A fitted model's guesses for possibly hypothetical materials:

compound	method	remark	electron barrier height [eV]
NbO on InP(110)	ML-r²SCAN with HSE06 band edges	this method failed a lab check	0.4
ZrB12 on AlGaN2(0001)	ML-r²SCAN with HSE06 band edges	this method failed a lab check	1.9
V3Rh on a ZnO(0001) substrate	ML-r²SCAN with HSE06 band edges	this method failed a lab check	-0.7
ScRh3 on a ZnO(0001) substrate	ML-r²SCAN with HSE06 band edges	this method failed a lab check	-0.5
Zr on a diamond(110) substrate	ML-r²SCAN with HSE06 band edges	this method failed a lab check	4.4
RhIn on CdSe(0001)	ML-r²SCAN with HSE06 band edges	this method failed a lab check	-0.1
LaPb3 on a 6H-SiC(0001) substrate	ML-r²SCAN with HSE06 band edges	this method failed a lab check	1.1
YB12 on an InP(001) substrate	ML-r²SCAN with HSE06 band edges	this method failed a lab check	0.2
Sc3RuC4 on a ZnSe(001) substrate	ML-r²SCAN with HSE06 band edges	this method failed a lab check	0.5
Ti2Ga on a H-terminated diamond(110) substrate	ML-r²SCAN with HSE06 band edges	this method failed a lab check	4.9
CrB2 on a ZnO(10-10) substrate	ML-r²SCAN with HSE06 band edges	this method failed a lab check	0.0
ErSi on a H-terminated diamond(110) substrate	ML-r²SCAN with HSE06 band edges	this method failed a lab check; 4f levels left out	4.3
WB on a 6H-SiC(0001) substrate	ML-r²SCAN with HSE06 band edges	this method failed a lab check	1.1
AuSn on an AlN(10-10) substrate	ML-r²SCAN with HSE06 band edges	this method failed a lab check	2.7
AuGa2 on a Si(111) substrate	ML-r²SCAN with HSE06 band edges	this method failed a lab check	0.7
LaZn on a 6H-SiC(000-1) substrate	ML-r²SCAN with HSE06 band edges	this method failed a lab check	2.0